## Pm-3m PrCd(110) on P4mm PbTiO3(210)
ML-r2SCAN+rVV10 with HSE06 band edges results
remark: this method failed a lab check; 4f levels left out
Schottky barrier to the conduction band: 0.27 eV

## P63/mmc PtSb(10-11) on F-43m AlP(110)
ML-r2SCAN+rVV10 with HSE06 band edges results
remark: this method failed a lab check
Schottky barrier to the conduction band: 0.93 eV

## cubic SrHg(110)/orthorhombic BaZnF$_4$(010)
ML-r2SCAN+rVV10 with HSE06 band edges results
remark: this method failed a lab check
Schottky barrier to the conduction band: 0.39 eV

## cubic Pd$_3$Sn(111)/monoclinic ScTaO$_4$(11$\bar{1}$)
ML-r2SCAN+rVV10 with HSE06 band edges results
remark: this method failed a lab check
Schottky barrier to the conduction band: 2.17 eV

## bct In(110)/rhombohedral Ga$_7$Te$_{10}$(01$\bar{1}$2)
ML-r2SCAN+rVV10 with HSE06 band edges results
remark: this method failed a lab check
Schottky barrier to the conduction band: 0.87 eV

## P63/m Nb3Te4(10-10) on P4/nmm PbClF(001)
ML-r2SCAN+rVV10 with HSE06 band edges results
remark: this method failed a lab check
Schottky barrier to the conduction band: 0.38 eV

## P63/mmc Mo2GaC(0001) on P-4m2 AlGaAs2(112) [zincblende (110)]
ML-r2SCAN+rVV10 with HSE06 band edges results
remark: this method failed a lab check
Schottky barrier to the conduction band: 0.62 eV

## TiSi$_2$(111) (Fddd)/mullite-type Bi$_2$Ga$_4$O$_9$(010)
ML-r2SCAN+rVV10 with HSE06 band edges results
remark: this method failed a lab check
Schottky barrier to the conduction band: 0.97 eV

## tetragonal ZrAl$_3$(001)/SiC(100) (F$\bar{4}$3m)
ML-r2SCAN+rVV10 with HSE06 band edges results
remark: this method failed a lab check
Schottky barrier to the conduction band: 0.49 eV

## Pm-3m CoAl(110) on F-43m VFeSb(110), fit 2
ML-r2SCAN+rVV10 with HSE06 band edges results
remark: this method failed a lab check
Schottky barrier to the conduction band: 0.57 eV

## Fd-3m LiGa(110) on Pnnm In4Se3(010)
ML-r2SCAN+rVV10 with HSE06 band edges results
remark: this method failed a lab check
Schottky barrier to the conduction band: 0.04 eV

## Pmmn Cu3Al(001) on R-3m CaGa2As2(10-14)
ML-r2SCAN+rVV10 with HSE06 band edges results
remark: this method failed a lab check
Schottky barrier to the conduction band: 0.84 eV

## B2 HoHg(100)/orthorhombic LaInO$_3$(110), coincidence cell 2
ML-r2SCAN+rVV10 with HSE06 band edges results
remark: this method failed a lab check; 4f levels left out
Schottky barrier to the conduction band: 0.65 eV

## hexagonal BaAg$_5$(0001)/tetragonal Ga$_2$AsP(100) [zincblende (110)], coincidence cell 2
ML-r2SCAN+rVV10 with HSE06 band edges results
remark: this method failed a lab check
Schottky barrier to the conduction band: 1.20 eV

## P-62m TaN(10-10) on R-3m Al4C3(0001)
ML-r2SCAN+rVV10 with HSE06 band edges results
remark: this method failed a lab check
Schottky barrier to the conduction band: 0.63 eV

## trigonal Sb$_2$Te(0001)/tetragonal Ca$_2$ZnN$_2$(110)
ML-r2SCAN+rVV10 with HSE06 band edges results
remark: this method failed a lab check
Schottky barrier to the conduction band: 0.62 eV

## Im-3m V(110) on Fd-3m Mg2GeO4(110)
ML-r2SCAN+rVV10 with HSE06 band edges results
remark: this method failed a lab check
Schottky barrier to the conduction band: 1.12 eV

## face-centered cubic Au(111)/monoclinic V$_2$O$_5$(001)
ML-r2SCAN+rVV10 with HSE06 band edges results
remark: this method failed a lab check
Schottky barrier to the conduction band: 0.35 eV

## I4/mmm TaNi2(110) on R-3c Ga2O3(01-12)
ML-r2SCAN+rVV10 with HSE06 band edges results
remark: this method failed a lab check
Schottky barrier to the conduction band: 0.90 eV

## cubic YSb(100)/rhombohedral Ca$_2$AsI(10$\bar{1}$4)
ML-r2SCAN+rVV10 with HSE06 band edges results
remark: this method failed a lab check
Schottky barrier to the conduction band: 1.13 eV

## orthorhombic Ag$_3$Sn(100)/orthorhombic Cu$_2$ZnSiS$_4$(110)
ML-r2SCAN+rVV10 with HSE06 band edges results
remark: this method failed a lab check
Schottky barrier to the conduction band: 1.67 eV

## Pm-3m NdHg(110) on R-3m RbDyO2(0001)
ML-r2SCAN+rVV10 with HSE06 band edges results
remark: this method failed a lab check; 4f levels left out
Schottky barrier to the conduction band: 4.38 eV

## CsCl-type TiRe(100)/chalcopyrite AgAlTe$_2$(110)
ML-r2SCAN+rVV10 with HSE06 band edges results
remark: this method failed a lab check
Schottky barrier to the conduction band: 1.02 eV

## hexagonal TaSi$_2$(10$\bar{1}$0)/orthorhombic GeSe(100)
ML-r2SCAN+rVV10 with HSE06 band edges results
remark: this method failed a lab check
Schottky barrier to the conduction band: 0.53 eV

## P4/nmm ZrSiSe(001) on Pnma SrSnO3(010)
ML-r2SCAN+rVV10 with HSE06 band edges results
remark: this method failed a lab check
Schottky barrier to the conduction band: 1.63 eV

## CdI2-type PdTe$_2$(0001)/orthorhombic Ca$_2$SiO$_4$(100), coincidence cell 2
ML-r2SCAN+rVV10 with HSE06 band edges results
remark: this method failed a lab check
Schottky barrier to the conduction band: 4.31 eV

## rhombohedral Sb(0001)/orthorhombic Y$_3$GaO$_6$(110)
ML-r2SCAN+rVV10 with HSE06 band edges results
remark: this method failed a lab check
Schottky barrier to the conduction band: 2.86 eV

## Fm-3m Au(111) on R-3c IrF3(01-12)
ML-r2SCAN+rVV10 with HSE06 band edges results
remark: this method failed a lab check
Schottky barrier to the conduction band: 2.23 eV

## tetragonal FeNi(101)/monoclinic AlNbO$_4$(001)
ML-r2SCAN+rVV10 with HSE06 band edges results
remark: this method failed a lab check
Schottky barrier to the conduction band: 0.85 eV

## body-centered cubic Nb(100)/cubic C(100)
ML-r2SCAN+rVV10 with HSE06 band edges results
remark: this method failed a lab check
Schottky barrier to the conduction band: 4.15 eV

## Pm-3m ScAl3(100) on R-3c NdAlO3(10-14)
ML-r2SCAN+rVV10 with HSE06 band edges results
remark: this method failed a lab check; 4f levels left out
Schottky barrier to the conduction band: 1.25 eV

## orthorhombic Zr$_2$Se(100)/orthorhombic BaCu$_2$S$_2$(001)
ML-r2SCAN+rVV10 with HSE06 band edges results
remark: this method failed a lab check
Schottky barrier to the conduction band: 1.01 eV